Surrogate-model predictions

When Ti substituting for Hf directly beside one In atom in place of a host Hf atom in HfO2 in Pca21 is calculated with ML-predicted HSE06, the defect-pair binding energy for In_Hf(0) + Ti_Hf(0) → In_Hf–Ti_Hf(0) is 0.21 eV. When the Ga vacancy paired with a single Ga vacancy at nearest-neighbour distance in wurtzite GaN in P63mc is calculated with surrogate HSE06 (remark: shallow levels aren't counted), the ε(+1/0) above the valence band maximum is 0.5 eV. When interstitial Be beside Y at an Al site in α-Al2O3 is calculated with ML-estimated HSE06, the energy gain upon Y_Al(0) + Be_i(+2) → Y_Al–Be_i(+2) is 0.23 eV. We ran ML-predicted HSE06 on the B_C-O_Si pair in 4H-SiC in P63mc (remark: shallow levels aren't counted) and found that its E(+1/0) − E_VBM is 1.4 eV. When the C_O-Nb_Ge pair in rutile GeO2 in P42/mnm is calculated with ML-estimated HSE06, the complex binding energy with E_F at the conduction band's bottom is 1.38 eV. When the As_Ge-Se_Ge pair in α-Ge is calculated with ML-predicted HSE06 (remark: shallow levels aren't counted), the thermodynamic charge transition level (+2/+1) from the valence band is 0.24 eV. We ran surrogate HSE06 on phosphorus replacing an arsenic atom next to a vacant gallium site in zinc-blende GaAs in F-43m and found that its pair binding energy for a Fermi level at the conduction band's bottom is 0.1 eV. When mobile interstitial O carrying total charge -2 in BAs in F-43m (zinc-blende) is calculated with ML-r2SCAN, the diffusion barrier is 1.82 eV. When the +2 state of interstitial Ca in CdTe in F-43m (zinc-blende) is calculated with ML-r2SCAN, the migration barrier is 0.91 eV. When Co migration by the interstitial mechanism in AlN in P63mc (wurtzite, charge +3) is calculated with estimated HSE06, the activation energy for migration is 2.97 eV. We ran surrogate HSE06 on a single Fe interstitial directly beside one H atom in an interstitial position in diamond cubic Si and found that its binding energy of the +1 complex is 0.71 eV. We ran ML-predicted HSE06 on the Fe_i-Ni_i complex in bixbyite Y2O3 (remark: shallow levels aren't counted) and found that its transition level for +2/+1 relative to the VBM is 2.85 eV.